These calculated values have been blurred a little, so none is exact

1. polar orthorhombic HfO2, Ta-on-Hf substitution and Mg on the Hf sublattice side by side: approximate HSE06 (remark: the host may rearrange around Mg_Hf–Ta_Hf(+1)) location of ε(+1/-1) above the valence band edge 1.01 eV